Properties predicted by machine learning for known or invented materials (not first-principles results):

ML-r²SCAN+rVV10 gives amorphous Mg63Sn27Se10 oxide (remark: a learned potential made the glass) a density of 4.57 g/cm3.
ML-DFT-r2SCAN predicts that Fe–Co–B glass (38 at.% Fe, 28 at.% Co and 34 at.% B) (remark: a learned potential made the glass) has a density of 7.43 g/cm3.
ML-r²SCAN+rVV10 predicts that amorphous Si-B-Al-O-N (cation ratio Si:B:Al = 87:8:5, N/(N+O) = 0.44) (remark: a learned potential made the glass) has a density of 2.62 g/cm3.
ML-r²SCAN+rVV10 gives amorphous Hf48La42Ti10 oxide (remark: a learned potential made the glass) a density of 7.48 g/cm3.
ML-DFT-r2SCAN predicts that amorphous Au57Co17B26 (remark: a learned potential made the glass) has a density of 13.66 g/cm3.
ML-DFT-r2SCAN gives Fe–Nb–B glass (78 at.% Fe, 11 at.% Nb and 11 at.% B) (remark: a learned potential made the glass) a density of 7.68 g/cm3.
ML-r²SCAN+rVV10 predicts that amorphous Ge–Te–Se (39 at.% Ge, 53 at.% Te and 8 at.% Se) (remark: a learned potential made the glass) has a density of 5.33 g/cm3.
ML-r²SCAN+rVV10 gives amorphous AlSiNaOx (Al:Si:Na = 38:36:26) (remark: a learned potential made the glass) a density of 2.48 g/cm3.
ML-r²SCAN+rVV10 predicts that amorphous InMgGaWOx (In:Mg:Ga:W = 63:27:7:3) (remark: a learned potential made the glass) has a density of 6.06 g/cm3.
ML-r²SCAN+rVV10 gives amorphous HfAlZrOx (Hf:Al:Zr = 43:39:18) (remark: a learned potential made the glass) a density of 6.72 g/cm3.
ML-r²SCAN+rVV10 gives amorphous Na51Sn49 oxide (remark: a learned potential made the glass) a density of 4.89 g/cm3.
ML-r²SCAN+rVV10 gives amorphous AlBNbOx (Al:B:Nb = 44:31:25) (remark: a learned potential made the glass) a density of 3.30 g/cm3.
ML-r²SCAN+rVV10 gives amorphous In76Sr24 oxide (remark: a learned potential made the glass) a density of 6.24 g/cm3.
ML-r²SCAN+rVV10 predicts that amorphous Ag–Te–Se (30 at.% Ag, 66 at.% Te and 4 at.% Se) (remark: a learned potential made the glass) has a density of 6.87 g/cm3.
ML-r²SCAN+rVV10 predicts that amorphous lutetium aluminum oxide (Lu0.55Al0.45O1.5) (remark: a learned potential made the glass) has a density of 6.84 g/cm3.
ML-r²SCAN+rVV10 predicts that amorphous SiPYOx (Si:P:Y = 66:19:15) (remark: a learned potential made the glass) has a density of 2.70 g/cm3.
ML-r²SCAN+rVV10 predicts that amorphous NbSrOx (Nb:Sr = 67:33) (remark: a learned potential made the glass) has a density of 4.53 g/cm3.
ML-r²SCAN+rVV10 gives amorphous In73Ga22Zn5 oxide (remark: a learned potential made the glass) a density of 6.53 g/cm3.
ML-r²SCAN+rVV10 gives amorphous TiScZrOx (Ti:Sc:Zr = 75:17:8) (remark: a learned potential made the glass) a density of 4.08 g/cm3.
ML-r²SCAN+rVV10 gives amorphous As–Sb–Se–S (12 at.% As, 5 at.% Sb, 13 at.% Se and 70 at.% S) (remark: a learned potential made the glass) a density of 2.86 g/cm3.
ML-DFT-r2SCAN gives Y–Fe–B glass (51 at.% Y, 39 at.% Fe and 10 at.% B) (remark: a learned potential made the glass) a density of 5.14 g/cm3.
ML-r²SCAN+rVV10 gives amorphous ZnAlOx (Zn:Al = 51:49) (remark: a learned potential made the glass) a density of 4.17 g/cm3.
ML-r²SCAN+rVV10 gives amorphous BiNbBOx (Bi:Nb:B = 56:23:21) (remark: a learned potential made the glass) a density of 6.80 g/cm3.
ML-r²SCAN+rVV10 gives amorphous tungsten tin oxide (Sn/(W+Sn) = 0.12) (remark: a learned potential made the glass) a density of 5.50 g/cm3.
ML-r²SCAN+rVV10 predicts that amorphous Si–Sb–Te (44 at.% Si, 5 at.% Sb and 51 at.% Te) (remark: a learned potential made the glass) has a density of 4.27 g/cm3.
ML-r²SCAN+rVV10 gives amorphous W70Pb17Bi13 oxide (remark: a learned potential made the glass) a density of 6.58 g/cm3.
ML-r²SCAN+rVV10 gives amorphous aluminum boron silicon lithium oxide (B/(Al+B+Si+Li) = 0.08, Li/(Al+B+Si+Li) = 0.04, Si/(Al+B+Si+Li) = 0.03) (remark: a learned potential made the glass) a density of 3.01 g/cm3.
ML-r²SCAN+rVV10 gives amorphous La-Hf-Ba-Al-O-N (cation ratio La:Hf:Ba:Al = 41:33:20:6, N/(N+O) = 0.05) (remark: a learned potential made the glass) a density of 6.76 g/cm3.
ML-r²SCAN+rVV10 predicts that amorphous aluminum magnesium oxide (Mg/(Al+Mg) = 0.06) (remark: a learned potential made the glass) has a density of 3.15 g/cm3.
ML-DFT-r2SCAN gives Y–Hf–Fe glass (56 at.% Y, 29 at.% Hf and 15 at.% Fe) (remark: a learned potential made the glass) a density of 7.11 g/cm3.
ML-DFT-r2SCAN predicts that Fe–Ta–B glass (60 at.% Fe, 27 at.% Ta and 13 at.% B) (remark: a learned potential made the glass) has a density of 11.08 g/cm3.
ML-r²SCAN+rVV10 predicts that amorphous Si-Al-O-N (cation ratio Si:Al = 93:7, N/(N+O) = 0.2) (remark: a learned potential made the glass) has a density of 2.45 g/cm3.